Machine-learning estimates, not calculations

estimated r²SCAN+rVV10 gives Pnma SrNbO3(100) on P31c Si3N4(10-10) (remark: this method failed a lab check: work of separation) a work of separation of 2.7 J/m².